interface between La(111) and C40-type NbSi2(11−21) by ML-r2SCAN+rVV10 (remark: this method failed a lab check) -> work of separation (WoS) 2.9 J/m²
interface between CuZn(110) and thortveitite-type Sc2Si2O7(110) by ML-r2SCAN+rVV10 (remark: this method failed a lab check) -> work of separation (WoS) 0.6 J/m²
CuAu(101) on Mo2C(111) (ζ-Fe2N structure) by ML-r2SCAN+rVV10 (remark: this method failed a lab check) -> work of separation (WoS) 2.9 J/m²
interface between Mo(110) and rhombohedral MoB2-type MoB2(10−14) by ML-r2SCAN+rVV10 (remark: this method failed a lab check) -> work of separation (WoS) 4.6 J/m²